a-Ge30As43Te21Se6
functional: ML-r²SCAN+D3
remark: a learned potential made the glass
per-atom formation energy: 0.07 eV per atom

Cu3Ba2O2Se2 (I4/mmm), (110) surface plane
functional: an ML model of the study of adsorption in HSE06+D4 (starting from r²SCAN's structures)
CO adsorption energy (HSE06+D4): -1.08 eV

Ga9Pt2Sr3 (Immm)
functional: ML-r2SCAN
predicted energy band gap: 0.00 eV

IrRh8 (Pbam)
functional: ML-r2SCAN
predicted energy band gap: 0.00 eV

Pt2Ni (Immm), (031) surface plane
functional: ML-r2SCAN
work function: 5.23 eV

ScAcGeO5 (C2/c)
functional: ML-r2SCAN
ion-clamped dielectric constant: 3.82

film of fcc gold(100) on orthorhombic distrontium silicide (100)
functional: ML-r²SCAN+rVV10
remark: this method failed a lab check
work of separation (WoS): 1.98 J/m²

amorphous Ca32Si13Se34S21
functional: ML-r²SCAN with HSE06's shift
remark: a learned potential made the glass; this method failed a lab check
predicted E_Tauc: 3.16 eV